Approximate values from a learned model for known or invented materials (not simulated directly).

crystal, symmetry, case, method, result
tetragonal KAl₄Br₅, I4/m, -, ML-r2SCAN+rVV10, mh 0.54 m_e
CsGaP2, P-421m, -, ML-DFT-r2SCAN, mh 1.16 m_e
orthorhombic Ca₃Mn₄Ga₄As₆O₂₉, Imm2, -, ML-r2SCAN+U, mh 11.3 m_e
Na5CuO2Se, P4/mmm, -, ML-DFT-r2SCAN, mh 6.3 m_e
orthorhombic EuCuScS₃, Cmcm, -, ML-r2SCAN+rVV10, mh 15.0 m_e
orthorhombic magnesium cobaltite, Pbcm, -, ML-DFT-r2SCAN, mh 5.4 m_e
rhombohedral Zn₈Co₁₅ScS₃₂, R3̄m, -, "ML-HSE06 with spin-orbit coupling where it matters, averaged at 300 K, over all directions", average effective mass of holes with the HSE06 hybrid functional 3.12 m_e
orthorhombic Ba₃SeS₂, Cmcm, carriers: holes, "ML-HSE06 with spin-orbit coupling where it matters, averaged at 300 K, over all directions", average effective mass of holes with the HSE06 hybrid functional 0.95 m_e
orthorhombic SrYCuTe₃, Cmcm, -, ML-r2SCAN+rVV10, mh 0.51 m_e
Na2Zn3(SeO3)4, P21, -, ML-DFT-r2SCAN, mh 8.6 m_e
tetragonal AcTeF, P4/nmm, -, ML-DFT-r2SCAN, mh 0.68 m_e
triclinic C₂₄H₂₂FeN₄O₂, P1̄, -, ML-r2SCAN+rVV10, mh 25.3 m_e